Approximate values from a learned model.

Within ML-r2SCAN, Y2Pt4Au5 (space group No. 191) is found to have an estimated band gap of 0.00 eV.
Within ML-r2SCAN, the (601) surface of Pt6Ga5 (space group Cm) is found to have a surface energy of 1.27 J/m2.
non-crystalline La0.48Si0.48Al0.04O1.74 was studied in ML-r2SCAN (remark: a learned potential made the glass), where its estimated gap with tail states equals 4.54 eV.
non-crystalline silicon aluminum yttrium oxynitride (Al/(Si+Al+Y) = 0.29, Y/(Si+Al+Y) = 0.12, N/(N+O) = 0.22) was studied in ML-r2SCAN (remark: a learned potential made the glass), where its estimated gap with tail states equals 3.71 eV.
Within ML-r2SCAN with HSE06 band edges, a sulfur-on-fluorine antisite (SF) in AuSF (space group No. 148) (remark: further charges may be stable) is found to have a transition level above valence band (0/-1) of 1.95 eV.
the amorphous hafnium oxide–PbV interface was studied in ML-r2SCAN (remark: a learned potential made the glass), where its unrelaxed work of separation equals 0.45 J/m².
Within ML-r2SCAN with HSE06 band edges, NiAs2 on Si(110) (remark: this method failed a lab check) is found to have an electron barrier of 0.56 eV.
Within ML-r2SCAN+rVV10, Pnma YCuS2(100) on I-43m Pd16S7(110) (remark: this method failed a lab check) is found to have a work of separation of 1.53 J/m².
amorphous Al93Zr7 oxide was studied in ML-r2SCAN with HSE06's shift (remark: a learned potential made the glass; this method failed a lab check), where its estimated Tauc gap equals 5.70 eV.
In0.0625Al0.75Ga0.1875As/In0.625Al0.375P on Al0.1875Ga0.8125As(001) was studied in ML-HSE06 with spin–orbit coupling (remark: this method failed a lab check), where its electron barrier from the first layer into the second equals 0.02 eV.
Cu2Ga2S7Cl8 (space group No. 9) was studied in ML-r2SCAN+rVV10, where its formation energy equals -0.74 eV/atom.
Within ML-r2SCAN+rVV10, KCeThAg10Te7 (space group No. 8) is found to have a bulk modulus of 46.0 GPa.
Lu2Se2S (space group Fddd) was studied in ML-rev-vdW-DF2, where its estimated band gap equals 1.13 eV.
Within ML-r2SCAN with hybrid band edges, amorphous Zr0.9Sc0.1O1.19N0.51/gallium nitride (remark: a learned potential made the glass; this method failed a lab check) is found to have an electron barrier of 0.66 eV.
Within ML-r2SCAN+rVV10, the (10-12) surface of Rb2In6Te9 (space group P-31m) is found to have a surface energy of 0.33 J/m2.
HoOsB4 (space group No. 55) was studied in ML-r2SCAN, where its shear modulus equals 196 GPa.